Note: every value here is a machine-learned estimate of the named method's result; none was calculated or measured. Some random noise has been added.

The ML-HSE06 number for the binding energy of the complex (neutral defects, positive means attraction) of La on Ge's site next to interstitial O in diamond-cubic Ge (Fd-3m) is 1.5 eV.
In this work, the Eb (positive if bound) for neutral pair from neutral constituents for the platinum-boron pair (Pt(Si)–Bᵢ) in elemental silicon-I at the ML-HSE06 level is 2.0 eV.
In ML-HSE06, the binding energy of the complex (positive if bound) for neutral defects associated with a nearest-neighbor Wᵢ–Mnᵢ pair in α-germanium is 1.8 eV.
The ML-HSE06 binding energy (positive if they attract) (between neutral defects) for substitutional La complexed with substitutional Sn in α-Ge is 0.4 eV.
The value we adopt for the ML-HSE06 binding energy (positive if they attract) (between neutral defects) of an arsenic substitutional adjacent to a rhenium substitutional in silicon-I is about 1.17 eV.
